According to ML-r2SCAN, ScCo2B2 in Fddd, orthorhombic has a predicted band gap Eg of 0.00 eV.
According to ML-r2SCAN, Ti5V5Cu3As2S20 in P-4m2, tetragonal has a predicted band gap Eg of 0.00 eV.
At the ML-r2SCAN+rVV10 level, ZnGa2Te4 in P-3m1, trigonal shows a predicted band gap Eg of 0.00 eV.
According to ML-r2SCAN+U, CaCoSbO5 in C2/c, monoclinic has a predicted band gap Eg of 1.82 eV.
According to ML-PBEsol, CaSn2Hg6 in P-3m1, trigonal has a predicted band gap Eg of 0.00 eV.
At the ML-r2SCAN level, NbCo3Te in Pmmn, orthorhombic shows a predicted band gap Eg of 0.00 eV.
At the ML-r2SCANh level, Nd2Y2TaZn2B4N11 in R32, rhombohedral (remark: 4f levels left out) shows a predicted band gap Eg of 2.94 eV.
At the ML-r2SCAN level, BaLa2TiN4 in Cmcm, orthorhombic shows a predicted band gap Eg of 1.38 eV.
According to ML-r2SCAN, SrGeO2 in R32 has a predicted band gap Eg of 2.00 eV.
At the ML-r2SCAN+D4 level, Na3Y2PuS6 in C2/m shows a predicted band gap Eg of 0.95 eV.
According to ML-r2SCAN, Cu4HfO4 in Immm, orthorhombic has a predicted band gap Eg of 0.80 eV.
According to ML-r2SCAN, ZrPd6Si4 in P-6m2, hexagonal has a predicted band gap Eg of 0.00 eV.
According to ML-r2SCAN, Ti15Nb4Al6ZnSi16 in C2/m, monoclinic has a predicted band gap Eg of 0.00 eV.
At the ML-r2SCAN+rVV10 level, Zn2(TeO3)Br2 in Pccn, orthorhombic shows a predicted band gap Eg of 3.87 eV.
According to ML-r2SCAN, Nb3Ni2Si in Fd-3m has a predicted band gap Eg of 0.00 eV.
According to ML-r2SCAN, Bi2RuO6 in P42/mnm, tetragonal has a predicted band gap Eg of 0.00 eV.
According to ML-r2SCAN, Sr42Zn14In7Pd in Cmcm, orthorhombic has a predicted band gap Eg of 0.00 eV.
At the ML-r2SCAN+U level, ordered Mg0.125Zn0.875FeO2 in P4/mnc, tetragonal shows a predicted band gap Eg of 0.99 eV.
According to ML-r2SCAN, ordered Ge0.5Si1.5Fe in Cmcm, orthorhombic has a predicted band gap Eg of 0.00 eV.
At the ML-r2SCAN level, Y2Sn3Ag4 in C2/m, monoclinic shows a predicted band gap Eg of 0.00 eV.
At the ML-r2SCAN level, Ta4B3 in Cm, monoclinic shows a predicted band gap Eg of 0.00 eV.
At the ML-r2SCAN+rVV10 level, NdNiBr in P-3m1, trigonal (remark: 4f levels left out) shows a predicted band gap Eg of 0.00 eV.
At the ML-r2SCAN level, Ca2MnPt4Si3 in P-4m2, tetragonal shows a predicted band gap Eg of 0.00 eV.
At the ML-r2SCAN level, Zr4IrRh3 in P4/mmm shows a predicted band gap Eg of 0.00 eV.